Approximate values: calculated results with some random noise added.

[approximate PBE0] The binding energy E_b (S_O^{8+} + Sc_Hf^{1-} ⇌ (S_O-Sc_Hf)^{7+}, > 0 is attractive) for a Sc dopant on a Hf site complexed with a S dopant on an O site (Sc_Hf–S_O) in monoclinic HfO2 (remark: the host may rearrange around S_O–Sc_Hf(+7); S_O–Sc_Hf(+7) may not be converged; S_O(+8) may not be converged; a level of S_O–Sc_Hf may be missing) is about 2.49 eV.
With the approximate r²SCAN+rVV10 with HSE06 band edges functional, the barrier height for electrons going from CuAlSe2 to Mg3P2 for the cubic Mg3P2 (110)/tetragonal CuAlSe2 (101) interface works out to about -0.1 eV.
The predicted metastable donor level (0/1+) above E_v for a S dopant on an O site (S_O) in cubic In2O3, using approximate HSE, is 0.90 eV.
When the tin dopant occupying germanium site 3 in atomic plane 1, surrounded by 1 Ti, 2 Ge and 1 Si atoms, in sample 2 of the interface between Si0.5Ge0.5 and amorphous Ti0.33(Si,Ge)0.67 is treated with approximate HSE06 with spin–orbit coupling, the change in electron barrier height (ΔΦ_B,n) is about -0.07 eV.
According to approximate r²SCAN+rVV10 with HSE06 band edges, the barrier height for electrons going from C to ZnSe2 for the cubic ZnSe2 (110)/cubic C (110) interface equals -2.52 eV.
What does approximate HSE give for the ΔE_m for 3D migration of B interstitial migration in ZnTe (#216, zinc-blende, singly positive)? about 0.96 eV.
